# Learned estimates of DFT results for real and hypothetical materials (not simulated directly)

At the ML-r2SCAN level, Nb1 Sn6 Y6 Zr3 [P312, No. 149] shows a resistivity times mean free path of 43.5 ×10⁻¹⁶ Ω m².
At the ML-r2SCAN level, Au12 In1 Mg3 [P4mm, No. 99] shows a resistivity times mean free path of 11.6 ×10⁻¹⁶ Ω m².
At the ML-r2SCAN level, Co1 Ge53 [F4̄3m, No. 216] shows a resistivity times mean free path of 186 ×10⁻¹⁶ Ω m².
According to ML-r2SCAN, Au4 Ge2 Hf3 [Imm2, No. 44] has a resistivity times mean free path of 29.0 ×10⁻¹⁶ Ω m².
At the ML-r2SCAN level, PtFe2Se3 [P6/mmm] shows a resistivity times mean free path of 42.5 ×10⁻¹⁶ Ω m².
According to ML-r2SCAN, LaHg3 [P63/mmc] has a resistivity times mean free path of 15.5 ×10⁻¹⁶ Ω m².
At the ML-r2SCAN level, Bi2 Cu1 Pt4 Sb3 [P4̄m2, No. 115] shows a resistivity times mean free path of 17.0 ×10⁻¹⁶ Ω m².
According to ML-r2SCAN, Ce3 In1 [Pm3̄m, No. 221] has a resistivity times mean free path of 23.7 ×10⁻¹⁶ Ω m².